Calculated results with some random noise added

formula & symmetry & system & theory & remark & result \\
\hline
α-quartz O$_2$Si & - & S-As pair (S$_{O}$–As$_{Si}$) & approximate HSE06 & - & binding energy (positive if bound) for (As$_{Si}$–S$_{O}$)[0] from As$_{Si}$[0] + S$_{O}$[0] 1.11 eV \\
cubic O$_3$Y$_2$ & Ia$\bar{3}$ & vacancy-Zr pair (V$_{O}$–Zr$_{Y}$) & approximate HSE06 & - & binding energy (positive if bound) for (Zr$_{Y}$–V$_{O}$)[3+] from Zr$_{Y}$[+] + V$_{O}$[2+] -0.73 eV \\
monoclinic HfO$_2$ & - & Y-C pair (Y$_{Hf}$–C$_{O}$) & approximate HSE06 & - & trap level E$_t$ − E$_v$ (2-/3-) 3.41 eV \\
ordered Hf$_{0.5}$Zr$_{0.5}$O$_2$ & Pc & Y-Sc pair (Y$_{Hf}$–Sc$_{Hf}$), alloy in an ordered configuration & approximate HSE06 & the host may rearrange around Sc_Hf–Y_Hf(+1) & trap level E$_t$ − E$_v$ (+/0) 0.23 eV \\
monoclinic O$_2$Zr & P2$_1$/c & Y-C pair (Y$_{Zr}$–C$_{O}$) & approximate HSE06 & - & binding energy (positive if bound) for (C$_{O}$–Y$_{Zr}$)[-] from C$_{O}$[0] + Y$_{Zr}$[-] 0.01 eV \\
Si-I & - & Se-As pair (Se$_{Si}$–As$_{Si}$) & approximate HSE06 & - & binding energy (positive if bound) for p-type limit, E$_F$ = E$_v$ -0.67 eV \\
4H-CSi & - & O-F pair (O$_{i}$–F$_{C}$) & approximate HSE06 & at or just beyond a band edge in HSE06 & trap level E$_t$ − E$_v$ (0/-) 3.14 eV \\
wurtzite GaN & P6$_3$mc & vacancy-Al pair (V$_{Ga}$–Al$_{Ga}$) & approximate HSE06 & - & trap depth E$_c$ − E$_t$ (0/-) 1.81 eV \\
zinc-blende BN & - & vacancy-S pair (V$_{N}$–S$_{N}$) & approximate HSE06 & S_N–v_N(-2) can rearrange into a lower defect; S_N–v_N(-2) has rearranged away from the named sites; S_N–v_N can rearrange into a lower defect; v_N can rearrange into a lower defect & binding energy (positive if bound) for (S$_{N}$–V$_{N}$)[2-] from S$_{N}$[+] + V$_{N}$[-] + 2 e⁻ 3.55 eV \\
monoclinic Ga$_2$O$_3$ & - & Zn-Ge pair (Zn$_{Ga}$–Ge$_{Ga}$) & approximate HSE06 & - & binding energy (positive if bound) for Fermi level at the host's own trapped hole's level -0.6 eV \\
zinc-blende ZnS & F-43m & vacancy of Zn next to a vacancy of Zn & approximate HSE06 & v_Zn–v_Zn(-4) is lower with its parts further apart; v_Zn–v_Zn(-4) may not be converged; v_Zn–v_Zn can rearrange into a lower defect & trap level E$_t$ − E$_v$ (3-/4-) 2.8 eV \\
2H-AlN & - & Sc-Be pair (Sc$_{Al}$–Be$_{Al}$) & approximate HSE06 & - & binding energy (positive if bound) for (Be$_{Al}$–Sc$_{Al}$)[+] from Be$_{Al}$[0] + Sc$_{Al}$[0] + h⁺ -0.13 eV \\
rock-salt MgO & - & H diffusing interstitially, singly positive & approximate r2SCAN & - & migration energy (E$_m$) for three-dimensional transport 0.26 eV \\
rutile GeO$_2$ & - & Ru diffusing interstitially, doubly positive & approximate HSE06 & - & migration barrier E$_m$ in the [1 0 0] direction 2.37 eV \\
α-Al$_2$O$_3$ & - & Y-Hf pair (Y$_{Al}$–Hf$_{Al}$) & approximate HSE06 & some electrons of Hf_Al–Y_Al(-3) may be the host's own; some electrons of Hf_Al(-2) may be the host's own & binding energy (positive if bound) for (Hf$_{Al}$–Y$_{Al}$)[3-] from Hf$_{Al}$[2-] + Y$_{Al}$[0] + e⁻ 0.99 eV \\
orthorhombic N$_2$OSi$_2$ & - & S diffusing interstitially, doubly negative & approximate r2SCAN & - & migration barrier E$_m$ in the [0 0 1] direction 0.93 eV \\
GaInO$_4$Zn & P2/m & F-Si pair (F$_{i}$–Si$_{Ga}$), alloy in an ordered configuration & approximate HSE06 & Si_Ga–F_i(+2) can rearrange into a lower defect; Si_Ga–F_i can rearrange into a lower defect; the host may rearrange around Si_Ga–F_i(+2) & trap level E$_t$ − E$_v$ (2+/+) 0.54 eV \\
cubic diamond (C) & - & C-As pair (C$_{i}$–As$_{C}$) & approximate HSE06 & - & binding energy (positive if bound) for (As$_{C}$–C$_{i}$)[-] from As$_{C}$[0] + C$_{i}$[-] 4.8 eV \\
CaF2 & Fm-3m & vacancy of Ca next to interstitial F & approximate HSE06 & the host may rearrange around v_Ca–F_i(+2); the host may rearrange around v_Ca(+1); a lower state of v_Ca(+1) may be missing; the host may rearrange around F_i(+1) & binding energy (positive if bound) for (V$_{Ca}$–F$_{i}$)[2+] from V$_{Ca}$[+] + F$_{i}$[+] 0.7 eV \\
cubic BAs & F-43m & C on As's site next to C on As's site & approximate HSE06 & - & binding energy (positive if bound) for (C$_{As}$–C$_{As}$)[2-] from C$_{As}$[-] + C$_{As}$[-] -0.86 eV \\
rhombohedral LaAlO3 & R-3c & Ca on La's site next to a vacancy of Al & approximate HSE06 & the host may rearrange around Ca_La–v_Al(0) & binding energy (positive if bound) for neutral defects 1.88 eV \\
2H-Se$_2$W & P6$_3$/mmc & vacancy-Re pair (V$_{W}$–Re$_{W}$) & approximate HSE06 & - & trap level E$_t$ − E$_v$ (-/2-) 0.93 eV \\
anatase TiO2 & I41/amd & Mg on Ti's site next to Nb on Ti's site & approximate HSE06 & the host may rearrange around Mg_Ti–Nb_Ti(+1) & trap level E$_t$ − E$_v$ (+/-) 1.04 eV \\